Estimated by a model fitted to DFT

According to estimated r2SCAN+rVV10, Y₂BiO₂ (101)/Pd (110) has a work of separation of 2.4 J/m².